Estimated by a model fitted to DFT

Q: What does ML-predicted HSE06 hybrid DFT give for the Fe–Zr complex (Fe_{Al}–Zr_{Al}) in AlN (aluminium nitride) (remark: shallow levels aren't counted)?
A: The transition level above valence band (0/-1) is 4.84 eV.

Q: What does ML-HSE06 hybrid DFT give for the Al–In complex (Al_{Sc}–In_{Sc}) in cubic scandium sesquioxide (Ia-3) (remark: shallow levels aren't counted)?
A: The transition level above valence band (0/-2) is 5.31 eV.